In place of calculations or measurements, all entries below give a machine-learned model's estimate of what the named method would yield. Some random noise has been added.

What does ML-r2SCAN meta-GGA give for the relaxed separation energy per unit area of magnesium(0001) bonded to scandium oxide (110) (bixbyite type) with 1/2 ML of C in between (remark: not checked against measurements)? 0.5 J/m2.
Question: For the aluminum(001)/lithium fluoride (001) (rock salt type) interface after the addition of F at an areal density of 14.1 nm^-2 (remark: this method failed a lab check: a work of adhesion's change between two substrates), what is the work of adhesion (energy per area to part the interface into relaxed surfaces, leaving the impurity where the energy is lower) in ML-r2SCAN+rVV10? Answer: about 0.5 J/m2.
Turning to an interface holding F at an areal density of 4.1 nm^-2 between rhodium(111) and osmium dioxide (101) (rutile type) (remark: not checked against measurements), the ML-r2SCAN meta-GGA relaxed separation work (lower of the values for leaving the impurity on the film or on the substrate) amounts to 1.1 J/m2.
In the ML-r2SCAN meta-GGA description of the interface between nickel(111) and lanthanum indate (100) (orthorhombic perovskite type) containing 0.59 ML of S (remark: not checked against measurements), the work of separation (relaxed separated slabs minus the joined interface, per unit area, with the impurity on its preferred side) is about 0.08 J/m2.
For the relaxed work of separation (impurity left on the energetically preferred surface) for a film of tungsten(110) on TaN-terminated tantalum nitride (10$\bar{1}$1) (tungsten carbide structure) with O impurities at 1.1e15 cm⁻² at the interface (remark: this method has passed no lab check, and failed one on pairs that react), the ML-r2SCAN+rVV10 value is about 2.2 J/m2.
Within the ML-r2SCAN meta-GGA approximation, the work of adhesion (energy per area to part the interface into relaxed surfaces, leaving the impurity where the energy is lower) for copper(001) on tantalum monoboride (111) (CrB type) with a sheet density of 4.3e14 Mn atoms per cm² between them (remark: not checked against measurements) takes the value about 3.74 J/m2.
Here the relaxed work of separation for the titanium aluminide (101)/hafnium oxide (111) (baddeleyite structure) junction incorporating 1/4 ML of B (remark: not checked against measurements) is given by ML-r2SCAN meta-GGA as 1.1 J/m2.
System: an overlayer of titanium nitride (001) on silicon carbide (110) (zinc blende structure) with Zr at 1/3 monolayer coverage at the buried interface (remark: not checked against measurements); functional: ML-r2SCAN meta-GGA; relaxed work of separation: 2.21 J/m2.
This section concerns a film of Al$_{3}$Sc(111) on titanium disilicide (111) (C49 structure) with a sheet density of 2.9e14 C atoms per cm² at the interface (remark: this method has passed no lab check, and failed one on pairs that react), whose separation energy per unit area (after relaxation, impurity kept on the side that minimizes the energy) in ML-r2SCAN+rVV10 is 2.35 J/m2.
